Approximate values: calculated results with some random noise added.

Going by approximate hybrid DFT (HSE06), the segregation energy (from the interior of GaAs) for substitutional Sb on the As site at the In$_{0.25}$Ga$_{0.75}$As/GaAs(001) interface (1.56×10¹⁴ per cm²) should be about 0.00 eV.
We report the approximate DFT (r2SCAN) segregation energy (from the interior of Si) for As in place of Ge or Si at the interface of Si0.75Ge0.25 on Si(110) (0.6×10¹⁴ per cm²) (remark: the alloy is an ordered stand-in) as -0.04 eV.
With exchange and correlation described by approximate DFT (r2SCAN), the segregation energy (from the interior of Si0.25Ge0.75) for the Ge/Si$_{0.25}$Ge$_{0.75}$(001) heterojunction with Br incorporated interstitially at the interface (0.79×10¹⁴ per cm²) (remark: the alloy is an ordered stand-in) is -0.04 eV.
In the approximate DFT (r2SCAN) description of Al in place of Ga or In at the interface of In0.25Ga0.75As on GaAs(001) (1.56×10¹⁴ per cm²), the segregation energy (from the interior of In0.25Ga0.75As) is about 0.00 eV.
The segregation energy (from the interior of Si0.5Ge0.5) that approximate DFT (r2SCAN) assigns to Si$_{0.5}$Ge$_{0.5}$ on (001) Si with As substitution for either Ge or Si at the interface (1.69×10¹⁴ per cm²) (remark: the alloy is an ordered stand-in) is about -0.06 eV.
The value we adopt for the approximate DFT (r2SCAN) segregation energy (from the interior of GaN) of O in place of N at the interface of AlN on GaN(0001) (0.71×10¹⁴ per cm²) is 0.3 eV.
